The numbers that follow are not calculations or measurements: all are machine-learned estimates of what the specified method would give. Some random noise has been added.

System: an extra B atom between lattice sites at the boundary between Si(001) and a film of HfGe2 (remark: an idealized interface); functional: ML-estimated r2SCAN; interfacial segregation energy (energy at the preferred interface site, taking the semiconductor interior as zero): about -3.1 eV.
In ML-estimated r2SCAN, the interfacial segregation energy (energy at the preferred interface site, taking the semiconductor interior as zero) associated with the C_i defect located at the Si(001)/NbCrN boundary (remark: an idealized interface) is about -2.8 eV.
The table lists the ML-estimated r2SCAN bulk-to-interface transfer energy (dopant energy at the best interface site minus that in the semiconductor) for the amorphous Ta0.6Si0.4O2.3/Si(001) interface with a single Zr interstitial (remark: an idealized interface; a learned potential made the glass) as -1.6 eV.
Method: ML-estimated r2SCAN; property: segregation energy (negative when the best interface site is more stable than a site inside the semiconductor); structure: one W atom in an interstitial position at the Ge(111) face beneath a layer of Cr3Ge (A15) (remark: an idealized interface); value: -3.2 eV.
ML-estimated r2SCAN predicts the bulk-to-interface segregation energy for one Be atom in place of a host Si atom at the interface that SiGe(001) forms with Zr2Si (remark: an idealized interface) to be -1.3 eV.
Result for substitutional Al on the Si site at the interface of SiGe(110) with an overlayer of Fe3Si (D03) (remark: an idealized interface), ML-estimated r2SCAN level, segregation energy (dopant energy at the best interface site minus that inside the semiconductor): about -0.9 eV.
In this work, the dopant segregation energy for the F interstitial placed at the YC2-on-Si(110) interface (remark: an idealized interface) at the ML-estimated r2SCAN level is -2.4 eV.
ML-estimated r2SCAN | a single N atom replacing Si at the buried interface of Ca5Ge3 (relaxed from COD 1525750)-covered Si(110) (remark: an idealized interface) | best-site segregation energy (interface minus semiconductor interior) | -3.54 eV
Question: For substitutional S at the Mo/Ge(001) interface (remark: an idealized interface), what is the segregation energy per atom (most stable interface position minus a position inside the semiconductor) in ML-estimated r2SCAN? Answer: -2.26 eV.
The entry for Ga substituting for Si at the interface of SiGe(001) with an overlayer of ErSi (remark: an idealized interface) records the ML-estimated r2SCAN dopant segregation energy (best interface site relative to the semiconductor interior, negative if the interface is preferred) as -0.5 eV.
Note on a single S interstitial at the interface of amorphous Lu0.8Nb0.2O1.7 on Ge(001) (remark: an idealized interface; a learned potential made the glass): segregation energy (final minus initial energy as the dopant leaves the semiconductor interior for the best interface site) with ML-estimated r2SCAN is about -2.3 eV.
Note that the ML-estimated r2SCAN segregation energy (best interface site versus semiconductor bulk, negative values favour pile-up) for interstitial N at the Si(111) face beneath a layer of HfGe (FeB type) (remark: an idealized interface) is about -1.82 eV.
Entry for Zn at an interstitial site where amorphous Nb0.9Ti0.1O2.45 meets SiGe(001) (remark: an idealized interface; a learned potential made the glass): ML-estimated r2SCAN minimum segregation energy (interface minus semiconductor interior, at the most favourable site) = -1.92 eV.
This section concerns interstitial O placed at the alpha-FeSi2-on-Si(001) interface (remark: an idealized interface), whose segregation energy per atom (most stable interface position minus a position inside the semiconductor) in ML-estimated r2SCAN is -0.8 eV.
For the segregation energy per atom (most stable interface position minus a position inside the semiconductor) of N at a site normally held by Si at the Si(001) face beneath a layer of TiAl3 (remark: an idealized interface), ML-estimated r2SCAN yields -2.8 eV.
The ML-estimated r2SCAN functional places the segregation energy (negative when the best interface site is more stable than a site inside the semiconductor) for the Hf5Si3/Si(111) interface with an interstitial Mo atom (remark: an idealized interface) at -3.1 eV.
